- ZnAl4As4Te [Cc, no. 9]: ML-r2SCAN meta-GGA ion-clamped dielectric constant (r²SCAN) 8
- gamma-K5YbMo4O16: ML-HSE06 hybrid DFT high-frequency dielectric constant ε∞ 2.8
- CrTi2V2N8 [P1, no. 1]: ML-PBEsol+U, on the structure from r2SCAN+U high-frequency dielectric constant ε∞ 19
- MgZn3CdS5 [Pbcm, no. 57]: ML-HSE06 hybrid DFT high-frequency dielectric constant ε∞ 4.8